{"formula": "Li2CaSi", "sg": "#215", "case": "lithium antisite on the calcium site, growth conditions giving the lowest defect formation energy", "xc": "ML-r²SCAN with HSE06 band edges", "remark": "further charges may be stable", "formation energy for EF in the middle of the band gap [eV]": 0.04}
{"formula": "Rb2CrCu2BS5 (1 0 2) surface", "sg": "#132", "case": "from the bulk band edges", "xc": "ML-r²SCAN+rVV10", "E_vac − E_VBM [eV]": 4.30}
{"formula": "Fe2C7O7S2", "sg": "Pnma", "case": "neutral O vacancy, O-rich", "xc": "ML-r²SCAN", "E_f [eV]": 4.53}
{"formula": "Sr in Cu at 450 K", "xc": "ML-r²SCAN", "free energy of grain boundary segregation [eV]": -1.99}
{"formula": "Ra2MoC3O10", "sg": "P63/m", "xc": "ML-r²SCAN", "ε_inf": 3.10}
{"formula": "FeRhIrN6", "sg": "#163", "xc": "ML-r²SCAN+U", "plasma frequency ωp [eV]": 2.30}
{"formula": "CaNiMg14O16", "sg": "Pmmm", "xc": "ML-r²SCAN", "G-modulus [GPa]": 127}
{"formula": "NiTa2O6", "sg": "P-31m", "case": "(0001) surface, from the bulk band edges", "xc": "ML-HSE", "E_vac − E_VBM [eV]": 7.50}
{"formula": "CuTiO3", "sg": "#2", "xc": "ML-r²SCAN+U", "remark": "without LO-TO splitting", "ω_max(Γ) [cm^-1]": 742}
{"formula": "BeGeAs2", "sg": "#122", "case": "oxygen-for-arsenic substitution, growth conditions giving the lowest defect formation energy", "xc": "ML-r²SCAN with HSE06 band edges", "remark": "further charges may be stable", "formation energy for EF in the middle of the band gap [eV]": 3.73}
{"formula": "C14H13AgN2O10", "sg": "#2", "xc": "ML-r²SCAN+rVV10", "remark": "without LO-TO splitting", "ω_max(Γ) [cm^-1]": 3506}
{"formula": "single-layer SnO contacted by Nb2CS2", "xc": "ML-r²SCAN+rVV10", "work per unit area to rigidly separate the interface [J/m^2]": 0.27}